* monoclinic Sm3Ta2Al3S3F22 (P2_1): ML-r2SCAN+rVV10 shifted to the HSE06 gap n_∞ 1.63
* Co2PtSi2 (P4/mbm): ML-r2SCAN real permittivity ε′ at 633 nm 3.5
* La4Gd16Zr3O35 (P3), at 300 K: ML-r2SCAN heat-capacity-weighted relative anharmonic linewidth (% of phonon frequency) 2.55
* hexagonal Ta3Ir2In3 (P-62m), neutral indium-site vacancy: ML-r2SCAN M_tot(with vacancy) − M_tot(pristine) 0.003 μ_B
* monoclinic C5H9Cl3O2 (P2_1/m): ML-r2SCAN+rVV10 shifted to the HSE06 gap n_∞ 1.62
* monoclinic GaSnSN (Cm): ML-r2SCAN+rVV10 pressure derivative of the band gap -86 meV/GPa
* monoclinic InAl2N3 (Cc): ML-r2SCAN maximum longitudinal piezoelectric strain coefficient 2.7 pC/N
* Rb4SrCd3P4 (P-62m): ML-r2SCAN+rVV10 and r2SCAN longitudinal e_max 0.14 C m⁻²
* tetragonal TiPt5Si (I-4): ML-r2SCAN mean atomic volume 15.1 Å3/atom
* orthorhombic YCl3 (Cmc2_1): ML-r2SCAN+rVV10 shifted to the HSE06 gap optical absorption edge at 1 μm⁻¹ (direct transitions only) 5.70 eV
* Rb3Cu2RuO6 (C2/m): ML-r2SCAN shifted to the HSE06 gap optical absorption edge at 10 μm⁻¹ (direct transitions only) 2.69 eV
* cubic Mn2Nb3CuSi2 (Fm-3m): ML-PBEsol density of states at the Fermi level 0.598 per eV per atom
* orthorhombic SrSe(101) surface (Cmcm): ML-r2SCAN+rVV10 predicted surface band gap 2.36 eV
* monoclinic Sc2Pd3Al4 (C2/m): ML-r2SCAN density of states at the Fermi level 0.395 per eV per atom
* tetragonal Ho4GaS3 (I4/mmm): ML-r2SCAN Debye temperature 325 K
* W2Ru3In (P4/mmm): ML-r2SCAN elastic constant C66 112.6 GPa
* monoclinic Na2Ca4Zn17Si2Rh2 (P2/m): ML-r2SCAN ratio of absorption cross-section to particle volume for a small sphere suspended in water at wavelengths of 700 to 1350 nm 4.54 μm²/μm³
* cubic CaHg3Ru4O12 (Im-3): ML-r2SCAN hydrostatic bulk modulus 210 GPa
* cubic BaSr3O4 (Pm-3m), potassium-on-strontium substitution: ML-r2SCAN, against HSE06's band edges depth ΔE of the deepest defect level from the closer of E_c and E_v 0.55 eV
* orthorhombic CaLaTiS4 (Aem2): ML-r2SCAN+U shifted to the HSE06 gap optical birefringence at 589 nm 0.54
* PrTaO4 (P2/c), at 300 K: ML-r2SCAN four-phonon percentage of the total scattering rate of heat-carrying phonons 3.55
* monoclinic YTmZr2Ti2O10 (Cc): ML-r2SCAN+U and HSE06 square of the maximum thickness-mode electromechanical coupling factor 0.82 %
* tetragonal Sc8ZnGa3B2W2 (P4mm): ML-r2SCAN intensity reflection coefficient at 550 nm 50.7 %
* orthorhombic YZr3Zn2Ge4Pd2 (Pmc2_1): ML-r2SCAN rms Fermi velocity ⟨v_F²⟩^(1/2) 2.99 ×10⁵ m/s